Rough figures, taken from calculations and perturbed at random.

If approximate DFT (r2SCAN) is used for H migration by the interstitial mechanism in HfSiO4 (I41/amd, zircon-type, charge +1), the resulting upper bound for the barrier height of long-range 3-D migration is 0.81 eV.
Using approximate DFT (r2SCAN), we find that the upper limit of the migration energy within the (0 1 0) plane for the F–vacancy pair moving on the O sublattice in polar orthorhombic hafnia (Pca2_1, q = +1) (remark: At the highest saddle the closed shell isn't the lowest electronic state; If the spin changes on the way, to 2 unpaired electrons, the barrier in r2SCAN could be as low as 2.42 eV; If the spin changes on the way, to 2 unpaired electrons, the barrier in HSE06 could be as low as 2.57 eV; In r2SCAN, in the smaller cell, this record's own spin lies at only 1.73 eV at the highest saddle of the path with 2 unpaired electrons) is 2.42 eV.
Next is interstitial vanadium diffusion in rutile tin dioxide (P4_2/mnm, q = +4, unpaired electrons: 1), where approximate DFT (r2SCAN) puts the upper bound for the barrier height of long-range 3-D migration at about 1.8 eV.
The value we adopt for the approximate DFT (r2SCAN) upper limit of the migration energy within the (2 0 -1) plane of He_i migration in θ-aluminum oxide (C2/m, q = 0) is 2.08 eV.
With approximate DFT (r2SCAN), the upper bound for the barrier height of long-range 3-D migration for As migration by the interstitial mechanism in La2O3 (P-3m1, hexagonal, charge -1) (remark: The lowest form's or the saddle's largest moves, in the smaller cell and then in HSE06, add up to over 0.8 Å, so HSE06's value is less sure) is 1.2 eV.
In the case of Zr_i migration in θ-aluminum oxide (C2/m, q = +2), the upper bound for the barrier height of long-range 3-D migration from approximate DFT (r2SCAN) is 2.7 eV.
Applied to W_i migration in ordered crystalline IGZO (P2/m, q = +6) (remark: In r2SCAN a form with the displaced host atom further from the guest, or the host further rearranged, lies up to 2.0 eV below the lowest compact form), approximate DFT (r2SCAN) gives the upper limit of the migration energy within the (0 0 1) plane as about 1.58 eV.
We report the approximate DFT (r2SCAN) upper bound for the barrier height of long-range 3-D migration for the C–vacancy pair moving on the N sublattice in orthorhombic disilicon dinitride oxide (Cmc2_1, q = 0) as about 8.0 eV.
With approximate DFT (r2SCAN), the upper limit of the migration energy within the (0 1 0) plane for In_i migration in ordered ferroelectric HZO (Pc, q = +3) (remark: r2SCAN's barrier changed by +0.40 eV from the smaller supercell to the larger, so it may not be converged in the cell's size) is 2.2 eV.
The entry for Co_i migration in wurtzite aluminum nitride (P6_3mc, q = 0, unpaired electrons: 1) (remark: The lowest form's or the saddle's largest moves, in the smaller cell and then in HSE06, add up to over 0.8 Å, so HSE06's value is less sure) records the approximate DFT (r2SCAN) upper bound for the barrier height of long-range 3-D migration as about 2.14 eV.
As for Al migration by the vacancy mechanism in GaN (P63mc, wurtzite, on Ga's site, paired with a vacancy of Ga, charge -3), the upper bound for the barrier height of long-range 3-D migration with approximate DFT (r2SCAN) comes out at 3.14 eV.
Property: upper bound for the barrier height of long-range 3-D migration; system: Sn_i migration in zircon-type ZrSiO4 (I4_1/amd, q = +4) (remark: In r2SCAN a form with the displaced host atom further from the guest, or the host further rearranged, lies up to 0.6 eV below the lowest compact form); approximate DFT (r2SCAN) value: about 1.36 eV.
